Predictions of a model fitted to DFT for possibly hypothetical materials

| Formula | Symmetry | Theory | Elastic stiffness C33 [GPa] |
|---|---|---|---|
| Mg3Al3Cu2Si3Pd5 | Pmm2, #25 | ML-r²SCAN | 190 |
| La3Al2Te4Pd13 | R-3m, #166 | ML-r²SCAN | 132 |
| Y4Fe3Ir | Pmm2, #25 | ML-r²SCAN | 108 |
| Ba3ZrIr2O9 | P6_3/mmc, #194 | ML-r²SCAN | 284 |
| Ru3NbO8 | P2/m | ML-r²SCAN+U | 457 |
| LaGeSe4 | P2_1/m, #11 | ML-r²SCAN | 48 |
| La8Ir5Pt | Pccm | ML-r²SCAN | 100 |
| Rb2ZnGeO4 | Pc, #7 | ML-r²SCAN | 88 |
| Sr2YCu2NbO8 | P4/mmm, #123 | ML-r²SCAN | 198 |
| SrAgAu | C2/m, #12 | ML-r²SCAN | 78 |
| Sr2Cu4AlSi3 | P-4m2, #115 | ML-r²SCAN | 134 |
| Y2Mn2P2Se | C2/m, #12 | ML-r²SCAN | 120 |
| Na3Ho3Ni9Ge8 | I4/mmm, #139 | ML-r²SCAN | 107 |
| Sr8Ca16MnCo7O32 | Amm2, #38 | ML-r²SCAN and HSE06 | 201 |
| Zr5Bi3S | P63/mcm | ML-r²SCAN | 179 |
| Pt3Bi2 | Ibam, #72 | ML-r²SCAN | 164 |